| Compound | Symmetry | Functional | Result |
|---|---|---|---|
| Y12Al9Tc3Pd4 | Amm2 | ML-r2SCAN | elastic constant (C13) 61 GPa |
| MgHgZn$_{2}$Se$_{4}$ | #4 | ML-r²SCAN+rVV10 | elastic constant (C11) 86 GPa |
| SrMgAsF | #129 | ML-r2SCAN | elastic constant (C33) 71 GPa |
| SrCo$_{4}$As$_{3}$ | #123 | ML-r2SCAN | colour CIELAB (L*) 75.7 |
| Ni$_{3}$SnO$_{5}$ | #143 | ML-r²SCAN+U | estimated least direct gap 2.14 eV |
| BiAlSH$_{4}$ | #82 | ML-r²SCAN+rVV10 | Poisson ratio 0.282 |
| Hf$_{3}$Co | #71 | ML-r2SCAN | sunlight absorbed by an opaque piece 41.4 % |
| interface of In$_{0.5}$Al$_{0.4375}$Ga$_{0.0625}$As with In$_{0.75}$Ga$_{0.25}$P, pseudomorphic on AlAs(110) | - | ML-HSE06+SOC | estimated second layer's gap 1.63 eV |